Rough figures, taken from calculations and perturbed at random.

For diffusion of the W_{Ni}-Va_{Ni} complex in Ni (Fm-3m, #225, fcc), we find the approximate r2SCAN formation energy ΔEf per vacancy to be 1.83 eV.
When Pbcn Mo2C(010) on Pnnm FeSe2(010) (remark: this method failed a lab check: a barrier's change between two metals on one substrate) is treated with approximate r²SCAN+rVV10 with HSE06 band edges, the barrier height ΦBp is about 0.87 eV.
Here the E_bind (neutral defects, positive if bound) for the Cl–H complex (Cl_{Se}–H_{i}) in 2H-WSe2 (P63/mmc, #194) is given by approximate HSE06 as 1.11 eV.
Turning to CdAs2O6 (10-10) on top of cubic ZrO2 (110), the approximate r²SCAN+rVV10 work of separation amounts to about 1.19 J/m2.
